Surrogate-model predictions

| Formula | Method | Remark | Result |
|---|---|---|---|
| B2 HoRh(110)/tetragonal FePt(101) interface | ML-estimated r²SCAN+rVV10 | - | work of separation per unit area 3.33 J/m2 |
| orthorhombic As2O5(100)/hexagonal WSe2(0001) interface | ML-estimated r²SCAN+rVV10 | - | work of separation per unit area 0.51 J/m2 |
| Fddd TiGe2(111) on Fm-3m KI(100) | ML-estimated r²SCAN+rVV10 | this method failed a lab check: work of separation | work of separation per unit area 0.28 J/m2 |
| hexagonal NbB2(0001)/tetragonal NbAs(101) interface | ML-estimated r²SCAN+rVV10 | - | work of separation per unit area 4.25 J/m2 |
| cubic LaNi2(110)/hexagonal Ta5N6(10-10) interface | ML-estimated r²SCAN+rVV10 | - | work of separation per unit area 3.28 J/m2 |
| P6/mmm LaCu2(0001) on R-3m Ti5Al2C3(0001) | ML-estimated r²SCAN+rVV10 | - | work of separation per unit area 3.81 J/m2 |
| fcc Ac(111)/cubic TiRu(110) interface | ML-estimated r²SCAN+rVV10 | - | work of separation per unit area 2.87 J/m2 |
| cubic InAs(100)/monoclinic Sc2Si2O7(010) interface | ML-estimated r²SCAN+rVV10 | - | work of separation per unit area 0.91 J/m2 |
| hcp Lu(10-10)/hexagonal Dy(10-11) interface | ML-estimated r²SCAN+rVV10 | - | work of separation per unit area 2.27 J/m2 |
| monoclinic MoO2(10-1)/tetragonal MnAl(201) interface | ML-estimated r²SCAN+rVV10 | - | work of separation per unit area 2.25 J/m2 |
| tetragonal NbPd3(001)/tetragonal Hf2Ge(112) interface | ML-estimated r²SCAN+rVV10 | - | work of separation per unit area 3.98 J/m2 |
| tetragonal Cr5B3(101)/monoclinic Pd7Se2(001) interface | ML-estimated r²SCAN+rVV10 | - | work of separation per unit area 3.94 J/m2 |
| cubic FeRh(110)/tetragonal Sr2Nb5O9(001) interface | ML-estimated r²SCAN+rVV10 | - | work of separation per unit area 2.06 J/m2 |
| CsCl-type LiTl(100)/CsCl-type NdCd(100) interface | ML-estimated r²SCAN+rVV10 | - | work of separation per unit area 1.77 J/m2 |
| Ir(001) on LaInO3(010) (orthorhombic perovskite structure) | ML-estimated r²SCAN+rVV10 | this method failed a lab check: a work of adhesion's change between two substrates | interface separation energy 2.48 J/m2 |
| P6/mmm LaZn5(10-10) on Fm-3m Co2MnGe(111) | ML-estimated r²SCAN+rVV10 | - | work of separation per unit area 3.73 J/m2 |
| C15 YRh2(100)/bcc W(111) interface | ML-estimated r²SCAN+rVV10 | - | work of separation per unit area 4.63 J/m2 |
| Fm-3m CaS(100) on R3m GeTe(11-20) | ML-estimated r²SCAN+rVV10 | - | work of separation per unit area 0.36 J/m2 |
| Fe(110) on V-ended V3Si(111) (A15 structure) | ML-estimated r²SCAN+rVV10 | this method has passed no lab check, and failed one on pairs that react | interface separation energy 4.95 J/m2 |
| P63/mmc Ru(10-10) on I4/mmm Pt2Si(112) | ML-estimated r²SCAN+rVV10 | - | work of separation per unit area 4.8 J/m2 |
| tetragonal Zr3GeO8(103)/tetragonal Ba4As2O(101) interface | ML-estimated r²SCAN+rVV10 | - | work of separation per unit area 1.93 J/m2 |
| I4/m Ti5Se4(110) on P63/mmc Re(10-10) | ML-estimated r²SCAN+rVV10 | - | work of separation per unit area 2.22 J/m2 |
| tetragonal TiH2(101)/fcc Ag(110) interface | ML-estimated r²SCAN+rVV10 | - | work of separation per unit area 1.65 J/m2 |
| C15 YRh2(100)/tetragonal Cr5B3(001) interface | ML-estimated r²SCAN+rVV10 | - | work of separation per unit area 4.47 J/m2 |
| Ni(111)/N-terminated δ-MoN-type MoN(11−20) interface | ML-estimated r²SCAN+rVV10 | this method has passed no lab check, and failed one on pairs that react | interface separation energy 2.43 J/m2 |
| P-3m1 MgBr2(0001) on Pnma SrGd2O4(100) | ML-estimated r²SCAN+rVV10 | - | work of separation per unit area 0.25 J/m2 |
| tetragonal PrOCl(001)/tetragonal AlGaAs2(001) [zincblende (100)] interface | ML-estimated r²SCAN+rVV10 | - | work of separation per unit area 0.48 J/m2 |
| monoclinic Nb2O5(001)/cubic Li2AgSb(110) interface | ML-estimated r²SCAN+rVV10 | - | work of separation per unit area 1.51 J/m2 |
| cubic SrHg(100)/rhombohedral Ba3As2O8(01-12) interface | ML-estimated r²SCAN+rVV10 | this method failed a lab check: work of separation | work of separation per unit area 0.86 J/m2 |
| hexagonal YB2(11-20)/tetragonal MnAl(201) interface | ML-estimated r²SCAN+rVV10 | - | work of separation per unit area 2.99 J/m2 |
| α-Ti3AlC2(0001)/tetragonal CuAlSe2(110) interface | ML-estimated r²SCAN+rVV10 | this method failed a lab check: work of separation | work of separation per unit area 2.66 J/m2 |
| AlB2-type ThNi2(10-10)/rhombohedral HgIn(10-14) interface | ML-estimated r²SCAN+rVV10 | - | work of separation per unit area 3.22 J/m2 |